Estimates for ideal, clean interfaces

When ZrO2(100) (P42/nmc) with a CaZn2As2(0001) (P-3m1) overlayer is calculated with ML-estimated r2SCAN+rVV10, the work of separation is 1.2 J/m².
We ran ML-estimated r2SCAN+rVV10 on ThRh3(100) (Pm-3m) with a MnPt(110) (P4/mmm) overlayer and found that its work of separation is 4.6 J/m².
When I4/m Nb5Se4(110) on Pm-3m Ni3Si(110) is calculated with ML-estimated r2SCAN+rVV10, the work of separation is 2.5 J/m².
We ran ML-estimated r2SCAN+rVV10 on SrPd5(10-10) (P6/mmm) with a NbN(100) (Fm-3m) overlayer and found that its work of separation is 2.8 J/m².
We ran ML-estimated r2SCAN+rVV10 on NaInS2(10-14) (R-3m) with a RbF(100) (Fm-3m) overlayer and found that its work of separation is 0.5 J/m².
When SiO2(01-11) (P3221) with a W(100) (Pm-3n) overlayer is calculated with ML-estimated r2SCAN+rVV10 (remark: this method failed a lab check: work of separation), the work of separation is 2.4 J/m².
When LiC(011) (Immm) with a Pd7Se4(010) (P21212) overlayer is calculated with ML-estimated r2SCAN+rVV10 (remark: this method failed a lab check: work of separation), the work of separation is 1.3 J/m².
When InAs(111)A (F-43m) with a Sb2Te3(0001) (R-3m) overlayer is calculated with ML-estimated r2SCAN+rVV10, the work of separation is 0.4 J/m².
When P63/mmc Ti(10-10) on R-3m MoB2(10-11) is calculated with ML-estimated r2SCAN+rVV10, the work of separation is 6.1 J/m².
We ran ML-estimated r2SCAN+rVV10 on Pnma CoB(001) on Fm-3m CeO2(111) (remark: this method failed a lab check: work of separation) and found that its work of separation is 1.8 J/m².
When Ag(110) (Fm-3m) with a TiN(100) (Fm-3m) overlayer is calculated with ML-estimated r2SCAN+rVV10, the work of separation is 1.3 J/m².
We ran ML-estimated r2SCAN+rVV10 on Pb(111) on Pd2Si(11−21) (Fe2P structure) (remark: this method has passed no lab check, and failed one on pairs that react) and found that its work of separation is 1.6 J/m².